Ca3Cu2Ir2Rh4 [Immm, No. 71] / ML-r2SCAN / plasma frequency: 3.70 eV
Ca2GeRu2 [C2/c, No. 15] / ML-r2SCAN / plasma frequency: 2.26 eV
AlPt5 [R-3m, No. 166] / ML-r2SCAN / plasma frequency: 5.54 eV
Au9Mg2Zn [P4/mmm, No. 123] / ML-r2SCAN / plasma frequency: 7.24 eV
TbNi6Ge4 [P-6m2] / ML-r2SCAN / plasma frequency: 3.30 eV
HfIn2MgPt4 [P4/mmm, No. 123] / ML-r2SCAN / plasma frequency: 5.85 eV
Ge2Pd4Si2Ta3 [Immm, No. 71] / ML-r2SCAN / plasma frequency: 2.51 eV
Cu5Rh [C2/m, No. 12] / ML-r2SCAN / plasma frequency: 5.14 eV
GeSb3Sc8Te4 [R-3m, No. 166] / ML-r2SCAN / plasma frequency: 3.49 eV
O4Pt3ScTi [R3, No. 146] / ML-r2SCAN / plasma frequency: 3.45 eV
Fe25Ni4 [I-43m, No. 217] / ML-r2SCAN / plasma frequency: 4.55 eV
Al18Co3Nb16Ni [P4/nmm, No. 129] / ML-r2SCAN / plasma frequency: 2.64 eV
Ba2LiRh [R3m, No. 160] / ML-r2SCAN / plasma energy in r2SCAN: 1.78 eV
BiTb5Te5 [C2/m, No. 12] / ML-r2SCAN+rVV10 / plasma frequency: 3.40 eV
Mg2Ag5Be3 [C2/m] / ML-r2SCAN / plasma frequency: 6.51 eV
As2Fe2K [I4/mmm, No. 139] / ML-r2SCAN / plasma frequency: 1.35 eV
LiPd2Se2 [P-4m2, No. 115] / ML-r2SCAN / plasma energy in r2SCAN: 3.35 eV
Al6CoGa2 [P-62m, No. 189] / ML-r2SCAN / plasma frequency: 6.28 eV
Ge4PtZr [P-1, No. 2] / ML-r2SCAN / plasma frequency: 2.69 eV
ordered NbSe0.5S1.5 [R-3m, No. 166] / ML-r2SCAN+rVV10 / plasma frequency: 2.79 eV
Au3La4Ru [P4/mmm, No. 123] / ML-r2SCAN / plasma frequency: 4.31 eV
BaMg2Pd7TlY [I-4m2, No. 119] / ML-r2SCAN / plasma frequency: 3.57 eV
Ba3Hf4Sb4 [C2/m] / ML-r2SCAN+rVV10 / plasma frequency: 1.79 eV
Hf14Ir6Pd6Sr3 [P4_2/mnm, No. 136] / ML-r2SCAN / plasma frequency: 2.24 eV
Al4Hf2Pb3Sc4Y5 [Amm2, No. 38] / ML-r2SCAN / plasma frequency: 1.68 eV
O6Y5 [C2/m, No. 12] / ML-r2SCAN+rVV10 / plasma frequency: 4.10 eV
MgRu [P4/mmm, No. 123] / ML-r2SCAN / plasma frequency: 6.31 eV
AgPdTi2 [P4/mmm, No. 123] / ML-r2SCAN / plasma frequency: 4.78 eV
Ir2Ni9Pt7Rh10Sc7 [I4/m, No. 87] / ML-r2SCAN / plasma frequency: 3.02 eV
IrNiRu2Te8 [P2_1/c, No. 14] / ML-r2SCAN / plasma frequency: 2.16 eV
AlO48Pt16Sc7 [P2_1/m, No. 11] / ML-r2SCAN / plasma frequency: 0.77 eV
Al3ZnCr2Ga3Ge6 [P-1] / ML-r2SCAN / plasma frequency: 2.67 eV